Estimated by a model fitted to DFT

We ran ML-predicted r2SCAN on the F_C-V_C pair [-1] in SiC [F-43m] (3C) and found that its hopping barrier for long-range diffusion is 4 eV. We ran ML-estimated HSE06 on the 0 state of the interstitial S atom in AlAs (zinc-blende) and found that its migration barrier is 1.18 eV.